Approximate values: calculated results with some random noise added.

The approximate r²SCAN+rVV10 prediction for the work per unit area to separate the interface into two free surfaces of ferroelectric orthorhombic HfO2 (100) with a Zr (10-10) overlayer (remark: this method failed a lab check: work of separation) is 2.65 J/m2.
Entry for diffusion of interstitial Be in diamond-cubic silicon (charge state +2) (remark: The lowest form's or the saddle's largest moves, in the smaller cell and then in HSE06, add up to over 0.8 Å, so HSE06's value is less sure): approximate HSE06 migration energy (E_m) for three-dimensional transport = 0.18 eV.
The predicted binding energy (neutral defects, isolated defects minus complex) for a pair made of a substitutional Mg impurity at the Al site and a substitutional Ga impurity at the Al site (Mg(Al)–Ga(Al)) in α-aluminum oxide (R-3c, No. 167), using approximate HSE06, is -0.2 eV.
The barrier height for holes going from CaF2 to Cu2S obtained with approximate r²SCAN+rVV10 with HSE06 band edges for the CaF2 (111)/Cu2S (102) heterojunction is about -4.94 eV.
Question: For the Hg0.25Cd0.75S0.875Se0.125/Hg0.25Cd0.75S heterojunction, (001) orientation, at the in-plane lattice constant of InP, what is the barrier height for holes going from Hg0.25Cd0.75S0.875Se0.125 to Hg0.25Cd0.75S in approximate HSE06 + SOC? Answer: -0.03 eV.
Applied to Ga on Al's site next to Ti on Al's site in wurtzite AlN (P63mc), approximate HSE06 gives the binding energy (Ga(Al)^{0} + Ti(Al)^{0} → (Ga(Al)–Ti(Al))^{0}, isolated defects minus complex) as -0.12 eV.
The value we adopt for the approximate dielectric-dependent hybrid + SOC barrier height for holes going from LaScO3 to KTaO3 of the LaScO3/KTaO3 heterojunction, (001) orientation, at the in-plane lattice constant of LaScO3 is 0.05 eV.
Q: What is the approximate r2SCAN E_seg,min for Mo in Cu at 750 K? A: about -0.55 eV.
Within the approximate HSE06 approximation, the interface segregation energy with respect to a bulk-like site in In0.5Ga0.5As for N in place of As at the interface of In0.5Al0.5As on In0.5Ga0.5As(001) (1.44×10¹⁴ per cm²) takes the value -0.70 eV.
This section concerns ZnO (000-1) with a ScNi overlayer (remark: this method failed its lab check), whose Schottky barrier Φ_p in approximate r²SCAN with HSE06 band edges is 2.92 eV.
The upper limit of the migration energy within the (0 1 0) plane obtained with approximate r2SCAN for W migration by the interstitial mechanism in HfO2 (Pca21, polar orthorhombic, charge +2) is 3.19 eV.
Within the approximate r2SCAN approximation, the migration energy (E_m) parallel to [0 1 0] for the C–vacancy pair moving on the O sublattice in monoclinic hafnia (charge state 0) takes the value about 2.4 eV.
For diffusion of interstitial Li in monoclinic zirconium dioxide (charge state +1), the upper-bound migration barrier for 3D percolation expected from approximate r2SCAN is 2.37 eV.
The approximate HSE06 result for the ε(2+/+) − E_v of a pair made of interstitial Cu and a substitutional Al impurity at the Hf site (Cu(i)–Al(Hf)) in monoclinic hafnia is about 1.09 eV.
